Estimates for ideal, clean interfaces

Ir3Si4(100) on ScGe2(001) by estimated r²SCAN+rVV10 → work of separation 2.6 J m-2
LaAsTe(100) on KBrO3(11-20) by estimated r²SCAN+rVV10 → work of separation 0.7 J m-2
Sr3SiO(100) on rhombohedral InSe(0001) by estimated r²SCAN+rVV10 → work of separation 0.8 J m-2
BaZnF4(010) on Ca2Nb2O7(110) by estimated r²SCAN+rVV10 → work of separation 0.6 J m-2
HgIn(10-14) on LaGa2(10-12) by estimated r²SCAN+rVV10 → work of separation 1.9 J m-2
HfN(100) on KTaO3(110) by estimated r²SCAN+rVV10 (remark: this method failed a lab check: work of separation) → work of separation 1.8 J m-2
Sr(10-11) on SrAgP(10-10) by estimated r²SCAN+rVV10 (remark: this method failed a lab check: work of separation) → work of separation 1.2 J m-2
Fd-3m LaRh2(111) on P21/m MoTe2(001) by estimated r²SCAN+rVV10 → work of separation 1.5 J m-2
Co2FeAl(111) on NiTe2(0001) by estimated r²SCAN+rVV10 → work of separation 2.9 J m-2
Ga2AsP(112) [zincblende (110)] on ZnSe(110) by estimated r²SCAN+rVV10 → work of separation 1.4 J m-2
TbZn(111) on NbRu(110) by estimated r²SCAN+rVV10 → work of separation 3.5 J m-2
LaH2(110) on tetragonal PbTiO3(100) by estimated r²SCAN+rVV10 (remark: this method failed a lab check: work of separation) → work of separation 2.1 J m-2
SrRuO3(100) on GaAs(110) by estimated r²SCAN+rVV10 (remark: this method failed a lab check: work of separation) → work of separation 1.6 J m-2
I4/mmm WSi2(101) on Pm-3m HfRu(111) by estimated r²SCAN+rVV10 → work of separation 4.5 J m-2
Ni(111) deposited on YVO4(110) by estimated r²SCAN+rVV10 (remark: this method failed a lab check: a work of adhesion's change between two substrates) → work of separation 1.2 J m-2
BiOCl(001) on ScPtSb(100) by estimated r²SCAN+rVV10 → work of separation 0.6 J m-2
CoAl2O4(100) on KTaO3(110) by estimated r²SCAN+rVV10 → work of separation 2.4 J m-2
YZn(111) on MgBe2N2(0001) by estimated r²SCAN+rVV10 (remark: this method failed a lab check: work of separation) → work of separation 1.2 J m-2
Sc5Ge3(10-11) on Ir(100) by estimated r²SCAN+rVV10 → work of separation 4.7 J m-2
PdGa(110) on V3Sn(100) by estimated r²SCAN+rVV10 → work of separation 3.2 J m-2
Os(0001) deposited on O-terminated PdCoO2(0001) by estimated r²SCAN+rVV10 (remark: this method has passed no lab check, and failed one on pairs that react) → work of separation 3.4 J m-2
fcc Co(100) on InSe(0001) (P-6m2) by estimated r²SCAN+rVV10 (remark: this method failed a lab check: work of separation) → work of separation 1.1 J m-2
Cs2HgO2(101) on Nb2O5(001) by estimated r²SCAN+rVV10 → work of separation 0.3 J m-2
Ti(10-10) on Tm2O2S(01-11) by estimated r²SCAN+rVV10 (remark: this method failed a lab check: work of separation) → work of separation 2.6 J m-2
FePt(100) on BaO(100) by estimated r²SCAN+rVV10 (remark: this method failed a lab check: work of separation) → work of separation 1 J m-2
NiGe(011) on GeAsSe(001) by estimated r²SCAN+rVV10 (remark: this method failed a lab check: work of separation) → work of separation 0.4 J m-2
Cu2HgSiTe4(110) on BaCu4S3(021) by estimated r²SCAN+rVV10 → work of separation 0.7 J m-2
MoC(10-10) on Ho(10-10) by estimated r²SCAN+rVV10 → work of separation 4.4 J m-2
Rh(001) on Ti-ended Ti2SnC(0001) (211 MAX structure) by estimated r²SCAN+rVV10 (remark: this method has passed no lab check, and failed one on pairs that react) → work of separation 6.3 J m-2
YPt2(100) on AuSn(10-10) by estimated r²SCAN+rVV10 → work of separation 2.6 J m-2
ScSb(100) on Hf3Al3C5(0001) by estimated r²SCAN+rVV10 → work of separation 1.8 J m-2
Co2AlSi2(11-20) on SiC2N4(110) by estimated r²SCAN+rVV10 (remark: this method failed a lab check: work of separation) → work of separation 0.7 J m-2